Within ML-r²SCAN, the (100) cubic K₂LiErF₆ surface (space group Fm3̄m) (remark: 4f levels left out) is found to have an ionization potential of 7.28 eV.

Within ML-r²SCAN+rVV10, the (010) surface of LiGdCdO3 (space group P1) is found to have an ionization potential of 5.01 eV.

Within ML-r²SCAN, the (131) monoclinic K₃LiGe₂O₆ surface (space group C2/m) is found to have an ionization potential of 4.42 eV.

The (0001) surface of KRb2YP2O8 (space group P-3m1) was studied in ML-r²SCAN, where its ionization potential equals 5.48 eV.

Within ML-r²SCAN, the (001) triclinic Na₂HfSe₃ surface (space group P1̄) is found to have an ionization potential of 4.26 eV.

Within ML-r²SCAN+rVV10, the (100) monoclinic Sn₂TeS surface (space group C2) is found to have an ionization potential of 4.54 eV.

the (101̄) monoclinic NaTaN₂ surface (space group P2/c) was studied in ML-r²SCAN, where its ionization potential equals 4.26 eV.

The (010) surface of CsInSBr2 (space group P-1) was studied in ML-r²SCAN, where its ionization potential equals 5.96 eV.

The (100) surface of CZnO2Cl (space group C2/c) was studied in ML-r²SCAN+D4, where its ionization potential equals 7.63 eV.

Within ML-r²SCAN+rVV10, the (0001) rhombohedral K₄BiPu₃S₈ surface (space group R3̄m) is found to have an ionization potential of 1.75 eV.

Within ML-r²SCAN+rVV10, the (301̄) monoclinic Ba₃Al₂Se₆ surface (space group C2/c) is found to have an ionization potential of 4.88 eV.

Within ML-r²SCAN, the (11-20) surface of InBiF6 (space group R-3) is found to have an ionization potential of 8.39 eV.